Machine-learning estimates for known or invented materials (not first-principles results)

Bi1 Ho7 Pb4 S16 (Pmmm, no. 47), T = 300 K by ML-r²SCAN → isotopically pure lattice thermal conductivity 1.25 W/(m K)
amorphous Ga2O3-In2O3-SnO2 (molar ratio 45.1:31.9:23) by ML-r2SCAN+rVV10 (remark: a learned potential made the glass) → formation energy -1.89 eV/atom
Cu2Al2SeS3 (C2), P on Se's site by ML-r2SCAN with HSE06 band edges (remark: further charges may be stable) → transition level above valence band (0/-1) 0.94 eV
N2 Sr1 Zr1 (R-3m, no. 166) by ML-GW (G0W0 from r2SCAN) → predicted band gap 1.17 eV
In0.75Ga0.25As0.8125Sb0.1875/InAs0.6875P0.3125 heterojunction (substrate: ZnTe(001)) by ML-HSE06 + SOC (remark: this method failed a lab check) → electron barrier from the first layer into the second 0.09 eV
monolayer phosphorene on Re(0001) by ML-r2SCAN+rVV10 with HSE06 band edges (remark: this method failed a lab check) → electron barrier 0.54 eV
B2 Ba2 O5 (P2_1/c, no. 14) by ML-r²SCAN → hole mass 6.9 m_e
C5H11ClN4O(100) surface (P2_1, no. 4), from the bulk band edges by ML-r2SCAN+U → ionization energy 6.02 eV